Estimates for ideal, clean interfaces

compound, theory, remark, interfacial work of separation [J/m²]
film of R-3c Ti2O3(11-20) on P4_2/mnm NiF2(100), surrogate r²SCAN+rVV10, this method failed a lab check: work of separation, 2.3
Fm-3m RbF(100) on F-43m VFeSb(110), surrogate r²SCAN+rVV10, -, 0.55
film of Pnma MoO3(100) on Pmmm KAuO2(010), surrogate r²SCAN+rVV10, -, 0.35
P42/nmc ZrO2(101) on P-4m2 InGaSb2(112) [zincblende (110)], surrogate r²SCAN+rVV10, -, 0.55
film of P-3m1 TiSe2(0001) on P6/mmm YbSi2(10-11), surrogate r²SCAN+rVV10, -, 0.82
film of P2_1/m Ir4Si5(001) on Cmcm YGe(111), surrogate r²SCAN+rVV10, -, 2.45
film of P6_3/mmc Tc(0001) on I4/mcm Ni2B(101), surrogate r²SCAN+rVV10, -, 4.89
Pm-3n Mo3Ge(111) on R-3m NaHoS2(0001), surrogate r²SCAN+rVV10, this method failed a lab check: work of separation, 1.44
film of Fd-3m Ti2C(110) on Pm-3n Nb3Sn(110), surrogate r²SCAN+rVV10, -, 4.28
P-3m1 Er2O2Se(0001) on P-3m1 HfSe2(0001), surrogate r²SCAN+rVV10, -, 0.47
film of P-3m1 MgBe2N2(10-11) on Pa-3 RuS2(100), surrogate r²SCAN+rVV10, -, 0.74
film of P4_2/mnm IrO2(110) on Pm-3m CoGa(110), surrogate r²SCAN+rVV10, -, 2.28